Estimates only: a machine-learned model predicted what each named method would give, and no value below is a calculation or measurement. Some random noise has been added.

For the Ru (0001)/PdCoO₂ (01-12) (delafossite structure) interface after the addition of 1/4 ML of B (remark: not checked against measurements), ML-r2SCAN meta-GGA gives the work of separation (relaxed separated slabs minus the joined interface, per unit area, with the impurity on its preferred side) as 2.30 J/m².
The short answer is that the ML-r2SCAN+rVV10 impurity-modified work of separation for TiAl (101) on CaZrO₃ (001) (orthorhombic perovskite structure) with F at 0.21 monolayer coverage trapped beneath the film (remark: this method failed a lab check: a work of adhesion's change between two substrates) is 1.8 J/m².
ML-r2SCAN+rVV10 | the Mo (110)-on-ScB₂ (10-11) (aluminium diboride structure) interface carrying B at a dose of 9.6e14 cm^-2 (remark: this method has passed no lab check, and failed one on pairs that react) | relaxed film-substrate work of separation | about 4.4 J/m²
For the relaxed work of separation (cost per unit area of detaching the film, with the impurity on the more favourable face) for the Pt (001)/WO₃ (001) (monoclinic tungsten trioxide structure) interface with S at 0.77 monolayer coverage (remark: this method failed a lab check: a work of adhesion's change between two substrates), the ML-r2SCAN+rVV10 value is about 0.5 J/m².
At the ML-r2SCAN+rVV10 level, the relaxed work of separation for the Ir (111)-on-Ti-terminated Ti₂AlN (0001) (211 MAX structure) interface carrying 9.3e14 P atoms per square centimetre (remark: this method has passed no lab check, and failed one on pairs that react) is 3.1 J/m².
The interfacial work of separation (both surfaces relaxed, impurity retained by the one that binds it more strongly) that ML-r2SCAN meta-GGA assigns to the interface between CuPd (110) and HfO₂ (101) (tetragonal zirconia structure) containing 5.6 atoms of O per square nanometre (remark: not checked against measurements) is 0.9 J/m².
ML-r2SCAN meta-GGA puts the film-substrate work of separation (including relaxation, with the impurity remaining on the surface where it is more stable) for the W (110)/TaN-terminated TaN (10-11) (tungsten carbide structure) interface after the addition of Mg at 5.6 atoms per nm² (remark: not checked against measurements) at 2.3 J/m².
System: a film of Au (111) on Sc₂O₃ (110) (bixbyite structure) with 11.0 atoms of B per square nanometre at the interface (remark: not checked against measurements); functional: ML-r2SCAN meta-GGA; relaxed separation work: 1.7 J/m².
Based on ML-r2SCAN meta-GGA, the interfacial work of separation for the Sb (0001)/Ta₂C (01-11) (anti-CdI2 structure) boundary decorated with Zr at 2.12 monolayer coverage (remark: not checked against measurements) is estimated at about 2.8 J/m².
Entry for an overlayer of TiN (001) on B-terminated MgB₂ (0001) (aluminium diboride structure) with 4.1 H atoms per square nanometre at the buried interface (remark: this method has passed no lab check, and failed one on pairs that react): ML-r2SCAN+rVV10 work of separation (relaxed separated slabs minus the joined interface, per unit area, with the impurity on its preferred side) = 2.0 J/m².
For an interface holding a sheet density of 6.6e14 B atoms per cm² between Bi (0001) and CoSi₂ (111) (fluorite structure) (remark: this method has passed no lab check, and failed one on pairs that react), ML-r2SCAN+rVV10 gives the relaxed work of separation (cost per unit area of detaching the film, with the impurity on the more favourable face) as 0.67 J/m².
If you need the impurity-modified work of separation for Ni (111) on LiTaO₃ (11-20) (lithium niobate structure) with a sheet density of 4.9e14 S atoms per cm² between them (remark: not checked against measurements), ML-r2SCAN meta-GGA gives 0.3 J/m².
[ML-r2SCAN meta-GGA] The relaxed work of adhesion for Sb (0001)/Ta₂Si (101) (CuAl2 structure) with 1.1e15 F atoms per square centimetre between film and substrate (remark: not checked against measurements) is 0.11 J/m².
The ML-r2SCAN meta-GGA value of the film-substrate work of separation (including relaxation, with the impurity remaining on the surface where it is more stable) for the Pt (001)/LiTaO₃ (10-10) (lithium niobate structure) boundary decorated with F at 1/2 monolayer coverage (remark: not checked against measurements) is 0.9 J/m².
For an interface holding Cr impurities at 1.0e15 cm⁻² between RuAl (110) and W₂C (111) (ζ-Fe2N structure) (remark: this method has passed no lab check, and failed one on pairs that react), we find the ML-r2SCAN+rVV10 relaxed interfacial work of separation to be 4.53 J/m².
